ML-DFT (r2SCAN) predicts that the tantalum disilicide/4H-SiC (0001) interface has an interface energy E_int of 2.58 J/m².
ML-DFT (r2SCAN) gives MgPt(210) [P213] an electron work function of 4.07 eV.
ML-r²SCAN+rVV10 with HSE06 band edges gives cubic barium stannate (100) contacted by cubic YPt3 (110) (remark: this method failed a lab check) an n-SBH of -0.35 eV.
an ML model of the study of adsorption in HSE06 (starting from r²SCAN's structures) predicts that the (111) surface of Zr7ReN8 [Fm-3m] has an Ead of O using HSE06 of -1.62 eV.
ML-hybrid DFT (HSE06) gives La4Ti3O12 [P213] an estimated band-gap energy of 4.44 eV.
ML-r²SCAN+U gives LaCu4Sn2TaO12 [P-1] an estimated band-gap energy of 1.91 eV.
ML-RPBE gives Mg12InGa3(001) [P4/mmm] an adsorption energy of atomic hydrogen at the GGA-RPBE level of -0.05 eV.
ML-r²SCAN with HSE06 band edges gives an oxygen interstitial in Sr2Bi2O5 [Pnma] (optimal growth conditions for forming the defect) (remark: further charges may be stable) a formation energy with the Fermi level at midgap of 1.22 eV.
ML-r²SCAN with HSE06's shift gives amorphous Sb39Te37Ge24 (remark: a learned potential made the glass; this method failed a lab check) an estimated optical band gap Eg from the Tauc plot of 0.32 eV.
ML-DFT (r2SCAN) predicts that Na2OBrF [P-1] has a valence-band hole effective mass of 7.9 m₀.
ML-DFT (r2SCAN) gives Co3O2F4(001) [P21/c] (from the bulk band edges) an ionization potential of 6.59 eV.
ML-r²SCAN with HSE06 band edges gives tellurium on the fluorine site in BaSr3F8 [Pm-3m] (remark: further charges may be stable) a (+/0) donor level above the valence band of 3.73 eV.
ML-hybrid DFT (HSE06) gives Ca3NiTiO6 [Ibam] a high-frequency relative permittivity of 4.04.
ML-DFT (r2SCAN) gives a dilute Al solute in Au [Fm-3m] a solution enthalpy referenced to the pure solute element of -0.82 eV.
ML-r²SCAN with HSE06 band edges predicts that aluminum on the silicon site in NaSi [C2/c] (optimal growth conditions for forming the defect) (remark: further charges may be stable) has a formation energy with the Fermi level at midgap of 0.99 eV.
ML-DFT (r2SCAN) predicts that Al3Cd2GaF16 [Fdd2] (at 300 kelvin) has a phonon thermal conductivity of the isotopically pure crystal of 1.99 W/m·K.
ML-r²SCAN+rVV10 predicts that K6Br4O [Pm-3] (remark: without LO-TO splitting) has an ω_max(Γ) of 272 cm^-1.
ML-DFT (r2SCAN) predicts that Sc2Mn3Al9 [Cmcm] has an unscreened plasma frequency of 2.15 eV.
ML-DFT (r2SCAN) predicts that CaHf2InTeN3(01-11) [P-3m1] has a surface energy of 0.63 J/m².
ML-r²SCAN+U+rVV10 and HSE06 gives Fe2SnBr8 [C2/m] a static dielectric constant ε0 of 9.1.
ML-r²SCAN+rVV10 with HSE06 band edges gives the monoclinic copper germanium sulfide (010)/tetragonal strontium molybdate (001) heterojunction a valence band step from the substrate to the film of 3.52 eV.
ML-hybrid DFT (HSE06) gives indium on the barium site in BaAu2(SO4)4 [C2/m] (remark: further charges may be stable) a (+/0) donor level above the valence band of 1.96 eV.
an ML model of the study of adsorption in HSE06 (starting from r²SCAN's structures) gives Ta2Sc2Ru(110) [I4/mmm] an Ead of H using HSE06 of -1.25 eV.
ML-DFT (r2SCAN) gives amorphous Nb2O5/La2O3-doped ZrO2 (9.3 mol% Nb2O5 and 0.5 mol% La2O3) (remark: a learned potential made the glass) a low-frequency dielectric constant of 24.3.
ML-DFT (r2SCAN) gives the MoIr/boron phosphide (001) interface an interface energy E_int of 1.62 J/m².
ML-r²SCAN+U gives BaCoGeO4 [P63] a modulus of rigidity (G) of 26.5 GPa.
ML-HSE06+SOC gives a GaPSb (Sb fraction 0.3125)/Al0.4375Ga0.5625As0.8125P0.1875 heterostructure, (001) orientation, at the in-plane lattice constant of GaAs (remark: this method failed a lab check) a conduction band step from the first layer to the second layer of -0.04 eV.
ML-DFT (r2SCAN) predicts that TiH2 on GaAs(001) has an interface energy E_int of 0.91 J/m².
ML-r²SCAN+U gives CeTi4Cr2GeO15 [P4212] a ΔHf of -2.99 eV/atom.
ML-DFT (r2SCAN) gives Mg2Al2InGa2Pd [I-43m] an unscreened plasma frequency of 6.16 eV.
ML-r²SCAN+rVV10 predicts that K2CaPbS4 [P2/c] has a ΔHf of -1.33 eV/atom.
ML-r²SCAN+rVV10 gives PdPt2Ca2 [R-3m] a B0 of 99 GPa.